{"compound": "silver zinc sulfide Ag4ZnS3", "space_group": "No. 5", "method": "ML-hybrid DFT (HSE06)", "estimated band gap Eg [eV]": 1.1}
{"compound": "bismuth tantalum selenide BiTaSe4", "space_group": "No. 52", "method": "ML-DD-r²SCANH with spin-orbit coupling", "estimated band gap Eg [eV]": 1.0}
{"compound": "strontium indium oxide SrIn2O4", "space_group": "No. 135", "method": "ML-hybrid DFT (HSE06)", "estimated band gap Eg [eV]": 3.1}
{"compound": "copper scandium telluride Cu3ScTe4", "space_group": "No. 215", "method": "ML-hybrid DFT (HSE06)", "estimated band gap Eg [eV]": 0.0}
{"compound": "MgZr2P2Pt2O15", "space_group": "No. 19", "method": "ML-hybrid DFT (HSE06)", "estimated band gap Eg [eV]": 2.4}
{"compound": "Hf7Al7Te3As7Ir", "space_group": "No. 176", "method": "ML-G0W0 with spin-orbit coupling", "estimated band gap Eg [eV]": 0.3}
{"compound": "cerium zirconium oxide Ce2ZrO6", "space_group": "No. 15", "method": "ML-hybrid DFT (HSE06)", "estimated band gap Eg [eV]": 3.6}
{"compound": "Rb3K(SO4)Te", "space_group": "No. 160", "method": "ML-hybrid DFT (HSE06)", "estimated band gap Eg [eV]": 3.3}
{"compound": "Ba6Te2SeS2", "space_group": "P3m1", "method": "ML-hybrid DFT (HSE06)", "estimated band gap Eg [eV]": 0.0}
{"compound": "Gd2IrO5", "space_group": "C2/m", "method": "ML-DD-r²SCANH with spin-orbit coupling", "estimated band gap Eg [eV]": 1.5}
{"compound": "LiCa2IBr2ClF", "space_group": "No. 1", "method": "ML-hybrid DFT (HSE06)", "estimated band gap Eg [eV]": 5.5}
{"compound": "SmTiO3Cl", "space_group": "No. 12", "method": "ML-hybrid DFT (HSE06)", "remark": "4f levels left out", "estimated band gap Eg [eV]": 5.0}